Estimates from a network trained on simulations for known or invented materials (not simulated directly)

| crystal | space group | system | method | remark | result |
|---|---|---|---|---|---|
| Ca3Sn3Se2S4 | I-42m | - | ML-r2SCAN meta-GGA | - | bulk modulus B 47.7 GPa |
| MoAu | P63/m, hexagonal | (12-30) face | ML-r2SCAN meta-GGA | - | specific surface energy 1.68 J m-2 |
| C14H8ClCrHgVO3 | P21, monoclinic | - | ML-r²SCAN+rVV10 | - | CBM effective mass 11.6 mₑ |
| CdS12N2H10Br2 | P-1, triclinic | (100) face, from the bulk band edges | ML-HSE06 hybrid DFT | - | ionization energy 6.43 eV |
| K3In3Ge12Si8 | Pm-3n, cubic | - | ML-HSE06 hybrid DFT | - | estimated band-gap energy 1.00 eV |
| NaBe4BN4 | Pmmn | - | ML-r2SCAN meta-GGA | - | shear modulus of elasticity 101 GPa |
| Ca2Ir3Si9 | Cmcm, orthorhombic | interchange of one Si atom and one Ir atom, charge: 0 | ML-r2SCAN meta-GGA | - | close anti-site pair energy 2.17 eV |
| C12H11BO7 | P-1, triclinic | - | ML-r²SCAN+rVV10 | - | CBM effective mass 6.0 mₑ |
| amorphous SiO2/HfO2 with an oxide layer of 50% Ga and 50% In | - | - | ML-r2SCAN meta-GGA | a learned potential made the glass; this method failed a lab check; the HfO2 is largely crystalline | V_th shift -0.037 V |
| PtGaBi | F-43m, cubic | - | ML-r²SCAN+rVV10 | - | estimated band-gap energy 0.00 eV |
| Ca5Tl2Sn4HgS15 | Pmmn, orthorhombic | - | ML-r²SCAN+rVV10 | - | mean κ_lat at 300 K with no phonon–isotope scattering (r2SCAN phonon BTE) 0.64 W m⁻¹ K⁻¹ |
| Na3NdTe4 | Pm, monoclinic | - | ML-r²SCAN+rVV10 | 4f levels left out | estimated band-gap energy 0.61 eV |
| NiGa8 | I4/mcm, tetragonal | (211) face | ML-r2SCAN meta-GGA | - | E_vac − E_F 4.30 eV |
| monolayer GeS on Pb(110) | - | - | ML-r²SCAN+rVV10 | - | work per unit area to rigidly separate the interface 0.48 J m-2 |
| MoCuSb2 | P4/nmm | - | ML-r2SCAN meta-GGA | - | intraband plasma frequency 3.80 eV |
| bilayer of ScAgAs2Te6 | - | - | ML-r²SCAN+rVV10 | this method failed a lab check | work of separation 0.328 J m-2 |